Estimates, from a fitted model

# ML-estimated zero-frequency dielectric constant; ML-estimated bandgap [eV]; ML-estimated formation enthalpy per atom [eV/atom]
As₂Ir₃O₁₁ is 11.0 1.2 -1.03
K₂CoBr₄ is 5.7 3.3 -1.48
Ca₄La₀.₉₅Y₀.₀₅B₃O₁₀ is 11.1 6.2 -3.28
Hf₀.₂₁Ti₀.₇₉PbO₃ is 138 3.8 -2.56
RbF₃ is 6.1 3.7 -1.50
RbY(MoO4)2 is 9.4 3.8 -2.52
Ba2Cd2TeSO2 (P3m1) is 12.2 2.1 -1.83
Ba₂NdNbS₆ is 36.9 1.5 -1.97